Within ML-r²SCAN shifted to the HSE06 gap+SOC, tetragonal KH₁₅C₂₇Cl₈ [P4₁, No. 76] is found to have a refractive index at 589 nm (across c) of 1.87.
rhombohedral AcLiTe₂ [R3̄m, No. 166] was studied in ML-r²SCAN shifted to the HSE06 gap+SOC, where its refractive index at 589 nm (across c) equals 3.02.
Within ML-r²SCAN+rVV10 shifted to the HSE06 gap, tetragonal LiK₃I₄ [I4̄2m, No. 121] is found to have a refractive index at 589 nm (across c) of 1.78.
rhombohedral TiNbAs₃O₁₂ [R3c, No. 161] was studied in ML-r²SCAN shifted to the HSE06 gap, where its refractive index at 589 nm (across c) equals 1.90.
Pb2SrSe6 [I4/mmm] was studied in ML-r²SCAN+U shifted to the HSE06 gap, where its refractive index at 589 nm (across c) equals 3.97.
trigonal Nb₃SeBr₇ [P3m1, No. 156] was studied in ML-r²SCAN+rVV10 shifted to the HSE06 gap, where its refractive index at 589 nm (across c) equals 2.59.
tetragonal Lu₅LiS₈ [I4̄, No. 82] was studied in ML-r²SCAN shifted to the HSE06 gap, where its refractive index at 589 nm (across c) equals 2.70.
rhombohedral Ga₂NaKH₈ [R3̄, No. 148] was studied in ML-r²SCAN shifted to the HSE06 gap, where its refractive index at 589 nm (across c) equals 1.68.
Cs3Tl5Br8 [R-3m] was studied in ML-r²SCAN shifted to the HSE06 gap+SOC, where its refractive index at 589 nm (across c) equals 2.05.
trigonal ScCuS₂ [P3m1, No. 156] was studied in ML-r²SCAN shifted to the HSE06 gap, where its refractive index at 589 nm (across c) equals 3.20.
rhombohedral As₂ScCaO₆ [R3, No. 146] was studied in ML-r²SCAN shifted to the HSE06 gap+SOC, where its refractive index at 589 nm (across c) equals 2.02.
rhombohedral RhSrBa₃O₆ [R3̄c, No. 167] was studied in ML-r²SCAN shifted to the HSE06 gap, where its refractive index at 589 nm (across c) equals 1.96.